Formula, Symmetry, Theory, Result
CaF6Ni, "R-3, no. 148", ML-r²SCAN+U and HSE06, ε∞ 2.5
AlNiPdPt, "F-43m, no. 216", ML-r²SCAN, enthalpy of formation -0.6 eV/atom